Machine-learning estimates, not calculations

surrogate r2SCAN predicts that the +1 state of interstitial B in rhombohedral YOF has an activation energy for migration of 1.07 eV.
ML-predicted HSE06 gives a nearest-neighbor pair of rhenium in place of one gallium atom and substitutional phosphorus on the nitrogen sublattice in wurtzite GaN (remark: shallow levels aren't counted) a +2/+1 transition level relative to the CBM (downward) of 1.61 eV.
estimated HSE06 predicts that the Mo_Si-H_i complex in orthorhombic Si2N2O (remark: shallow levels aren't counted) has a position of the -2/-3 level above the VBM of 6.5 eV.
ML-estimated HSE06 gives Mg on Hf's site next to interstitial Mn in polar orthorhombic HfO2 (remark: shallow levels aren't counted) a distance of the +3/+2 level below the conduction band of 4.91 eV.
ML-estimated r2SCAN gives Al_Zr + V_Zr complex with charge -5 in ZrO2 (tetragonal) a diffusion barrier of 2.67 eV.
ML-HSE06 predicts that C on O's site next to Fe on Al's site in sapphire (Al2O3) has a defect-pair binding energy for C_O(-1) + Fe_Al(0) → C_O–Fe_Al(-1) of 1.28 eV.
ML-estimated HSE06 gives interstitial Na next to an O interstitial in 4H-SiC an energy lowering upon pairing, Na_i(+1) + O_i(-2) → Na_i–O_i(-1) of 1.44 eV.
surrogate HSE06 predicts that an extra, interstitial H atom beside Lu on the Mo site in 2H-MoS2 (P63/mmc) has a binding energy when E_F lies at the conduction band's bottom of -0.03 eV.
estimated r2SCAN predicts that O migration by the vacancy mechanism in Co (P63/mmc) (hcp, on Co's site, paired with a vacancy of Co) has a migration barrier of 0.75 eV.
ML-HSE06 gives Co migration by the interstitial mechanism in AlN (P63mc) (wurtzite, charge +2) a rate-limiting migration barrier of 1.63 eV.
ML-HSE06 gives a nearest-neighbor pair of a Cr_i interstitial and Pd at a Ge site in diamond-cubic Ge (remark: shallow levels aren't counted) a +1/0 thermodynamic level (from VBM) of 0.1 eV.
surrogate HSE06 gives a single Si vacancy and the F interstitial on neighbouring sites in alpha-quartz SiO2 a binding energy of the pair in charge state -1 of 1.7 eV.
ML-estimated HSE06 predicts that S(i) carrying total charge -2 in GeO2 (α-quartz) has a migration enthalpy of 0.49 eV.
surrogate HSE06 gives a complex of the vanadium interstitial and a Ga-on-Zn substitution in wurtzite zinc oxide (P63mc, hexagonal) a binding energy E_b (Fermi energy at the valence band edge, energy cost of separating the pair) of -1.49 eV.
estimated HSE06 predicts that C on Si's site next to C on Si's site in β-Si3N4 (remark: shallow levels aren't counted) has a 0/-1 level, VBM-referenced of 3.65 eV.
estimated HSE06 predicts that Na on the Ga site beside As replacing a Zn atom in InGaZnO4 (P2/m) (an ordered alloy) has a binding energy (Fermi level at mid-gap) of 2.24 eV.